Surrogate-model predictions

According to surrogate r2SCAN+rVV10, P213 RhSi(111) on Pm-3m TiRu(111) has a work of separation of 4.55 J/m².
According to surrogate r2SCAN+rVV10, a cadmium telluride (100)/Na2HgO2 (001) junction has a work of separation of 0.37 J/m².
According to surrogate r2SCAN+rVV10, a lanthanum antimonide (100)/ScNi2 (100) junction has a work of separation of 2.4 J/m².
At the surrogate r2SCAN+rVV10 level, a barium orthovanadate (0001)/ferroelectric orthorhombic zirconia (210) junction shows a work of separation of 0.95 J/m².
At the surrogate r2SCAN+rVV10 level, silver (111)/gallium nitride (10−10) (wurtzite type) (remark: this method failed its lab check) shows a work of separation of 1.4 J/m².
According to surrogate r2SCAN+rVV10, a beryllium (0001)/dicalcium silicide (100) junction (remark: this method failed a lab check: work of separation) has a work of separation of 1.28 J/m².
At the surrogate r2SCAN+rVV10 level, a FeNi3 (111)/aluminum fluoride (10-11) junction (remark: this method failed a lab check: work of separation) shows a work of separation of 0.96 J/m².
According to surrogate r2SCAN+rVV10, a zirconium monosilicide (001)/platinum (100) junction has a work of separation of 5.15 J/m².
According to surrogate r2SCAN+rVV10, a Ti6O (10-10)/molybdenum diphosphide (010) junction has a work of separation of 4.98 J/m².
At the surrogate r2SCAN+rVV10 level, I-42d MgGeP2(110) on P42/mbc SeO2(100) shows a work of separation of 0.58 J/m².
According to surrogate r2SCAN+rVV10, a SiGe (110)/potassium telluride (110) junction has a work of separation of 0.66 J/m².
According to surrogate r2SCAN+rVV10, a hafnium monosilicide (110)/tetrapalladium sulfide (100) junction has a work of separation of 4.02 J/m².
At the surrogate r2SCAN+rVV10 level, a V3B4 (001)/FeAl3Si2 (100) junction shows a work of separation of 3.56 J/m².
At the surrogate r2SCAN+rVV10 level, a tetragonal molybdenum dioxide (001)/GeAsSe (001) junction (remark: this method failed a lab check: work of separation) shows a work of separation of 0.89 J/m².
At the surrogate r2SCAN+rVV10 level, a zinc fluoride (100)/lanthanum bromide (11-20) junction shows a work of separation of 0.26 J/m².
At the surrogate r2SCAN+rVV10 level, a copper tantalum selenide (110)/barium selenide (100) junction shows a work of separation of 0.63 J/m².
According to surrogate r2SCAN+rVV10, a magnesium titanate (0001)/barium zirconate (110) junction has a work of separation of 1.32 J/m².
At the surrogate r2SCAN+rVV10 level, an AlInN2 (110) [wurtzite (10-10)]/bismuth oxyselenide (112) junction shows a work of separation of 1.83 J/m².
At the surrogate r2SCAN+rVV10 level, Pa-3 CuS2(110) on Ibam SiS2(010) (remark: this method failed a lab check: work of separation) shows a work of separation of 0.21 J/m².
At the surrogate r2SCAN+rVV10 level, I4/mmm TiAl3(112) on Pm-3m NdZn(100) shows a work of separation of 2.59 J/m².
According to surrogate r2SCAN+rVV10, copper (001)/Zr-terminated calcium zirconate (010) (orthorhombic perovskite type) (remark: this method failed a lab check: a work of adhesion's change between two substrates) has a work of separation of 1.28 J/m².
According to surrogate r2SCAN+rVV10, a VNi3 (001)/titanium monoselenide (10-10) junction has a work of separation of 3.05 J/m².
According to surrogate r2SCAN+rVV10, a zirconium monosulfide (001)/zinc phosphide (001) junction (remark: this method failed a lab check: work of separation) has a work of separation of 0.52 J/m².
According to surrogate r2SCAN+rVV10, a tetragonal yttrium disilicide (101)/technetium (0001) junction has a work of separation of 3.8 J/m².